Surrogate-model predictions

Crystal  Theory  Remark  Result
Li (110) on top of Mo-terminated Mo2B (001)  estimated r2SCAN+rVV10  this method has passed no lab check, and failed one on pairs that react  separation work 2.17 J/m²
P4/mbm Hf3Si2(100) on P-3m1 MgI2(0001)  estimated r2SCAN+rVV10  this method failed a lab check: work of separation  ideal work of separation (W_sep) 0.44 J/m²